Estimated by a model fitted to DFT

According to ML-estimated HSE, the (Co<sub>i</sub> + Be<sub>C</sub>) complex in 4H-silicon carbide (remark: shallow levels aren't counted) has a trap level E<sub>t</sub> − E<sub>v</sub> (0/1-) of 1.83 eV.

At the ML-predicted r²SCAN level, vacancy-assisted diffusion of substitutional tin on calcium sites in fluorite-type calcium fluoride (neutral) shows a migration barrier of 2.43 eV.